Rough figures, taken from calculations and perturbed at random.

The short answer is that the approximate r2SCAN ΔG_seg at grain boundaries for Nb in the Ta matrix (T = 900 K) is -0.3 eV.
Within approximate r2SCAN, the ΔG_seg at grain boundaries for N in the Pd matrix (T = 800 K) comes to about -0.47 eV.
For Nb in Au at 500 K, the ΔG_seg at grain boundaries expected from approximate r2SCAN is -0.1 eV.
For reference, the approximate r2SCAN ΔG_seg at grain boundaries for Cd in the Rh matrix (T = 700 K) is about -0.72 eV.
[approximate r2SCAN] The ΔG_seg at grain boundaries for In in the Pd matrix (T = 550 K) is 0.09 eV.
The approximate r2SCAN value of the ΔG_seg at grain boundaries for Li in the Ti matrix (T = 550 K) is -0.3 eV.
For Sn in the Ag matrix (T = 500 K), the ΔG_seg at grain boundaries at the approximate r2SCAN level of theory is about -0.14 eV.
Approximate r2SCAN | Mn in the Pt matrix (T = 700 K) | ΔG_seg at grain boundaries | 0.1 eV
Based on approximate r2SCAN, the ΔG_seg at grain boundaries for C in the W matrix (T = 700 K) is estimated at -2.9 eV.
The approximate r2SCAN data give the ΔG_seg at grain boundaries for Sb in the Ru matrix (T = 500 K) as -0.8 eV.
